# Surrogate-model predictions (not first-principles results)

Ga1 Sr2 Te3 (P-3m1, no. 164)
functional: ML-r²SCAN+rVV10
resistivity times mean free path along worst axis: 359 ×10⁻¹⁶ Ω m²

Pt2Te3O (Pmna)
functional: ML-r²SCAN+rVV10
resistivity times mean free path along worst axis: 187 ×10⁻¹⁶ Ω m²

Cu2 Ni7 Pt3 (R-3m, no. 166)
functional: ML-DFT-r2SCAN
resistivity times mean free path along worst axis: 13.0 ×10⁻¹⁶ Ω m²

Co5 Fe2 Rh1 (Fmm2, no. 42)
functional: ML-DFT-r2SCAN
resistivity times mean free path along worst axis: 10.9 ×10⁻¹⁶ Ω m²

Ca6 Sr10 V5 Zn9 (Fmmm, no. 69)
functional: ML-DFT-r2SCAN
resistivity times mean free path along worst axis: 93 ×10⁻¹⁶ Ω m²

Bi3 Co6 Cu3 Ge5 Hf6 (P4/mmm, no. 123)
functional: ML-DFT-r2SCAN
resistivity times mean free path along worst axis: 122 ×10⁻¹⁶ Ω m²

NbAu (P-4m2)
functional: ML-DFT-r2SCAN
resistivity times mean free path along worst axis: 12.0 ×10⁻¹⁶ Ω m²

Cu1 Ni1 Te3 (Cmc21, no. 36)
functional: ML-r²SCAN+rVV10
resistivity times mean free path along worst axis: 29.5 ×10⁻¹⁶ Ω m²